{"formula": "ZnMoO4", "sg": "C2/m, no. 12", "xc": "ML-r²SCAN", "strongest infrared line [cm-1]": 727}
{"formula": "CeZr3ScAlO11", "sg": "P1, no. 1", "xc": "ML-r²SCAN", "strongest infrared line [cm-1]": 389}
{"formula": "NeCaBe5P6", "sg": "P1", "xc": "ML-r²SCAN", "strongest infrared line [cm-1]": 538}
{"formula": "AgMgAlSe3", "sg": "Cm", "xc": "ML-r2SCAN+rVV10 and r2SCAN", "strongest infrared line [cm-1]": 339}